Estimates, from a fitted model

For each compound: ML-estimated Debye temperature [K]; ML-estimated melting point [K]
CeSi2Mo2N: 419 2000
Au<sub>3</sub>PtAs<sub>7</sub>: 230 980
NdSi2Ni5: 393 1600
Co8Si3S2O20: 473 1400
LaPd2Ru: 206 1500
Se2Ni0.35Fe0.65: 309 1100
Mn2ZnSb2: 230 1100
BCuS: 427 1200
Y<sub>2</sub>Al<sub>2</sub>Si<sub>2</sub>C: 465 1600
Ru<sub>0.78</sub>Au<sub>0.22</sub>: 397 2000
BaPdSe3: 182 1200
I-43d Ce3Co4Cu3: 217 1000
Ca2NiGe3: 321 1300
Ni19P12: 399 1400
ScCoSn<sub>5</sub>: 260 1000
Na<sub>5</sub>BiS<sub>5</sub> (Cm, no. 8): 237 920
Pm-3n Nb0.06W0.94: 358 3200
V<sub>7</sub>Se<sub>8</sub>: 322 1900
Pr16Al10In3: 229 1200
K<sub>5</sub>Bi<sub>3</sub>O<sub>2</sub>: 159 910
CeNb2Ta: 174 1700
YbCdRh<sub>4</sub>: 254 1700
Tb<sub>2</sub>Sn<sub>2</sub>Ru: 248 1700
SrMg(SiO<sub>3</sub>)<sub>2</sub>: 592 1700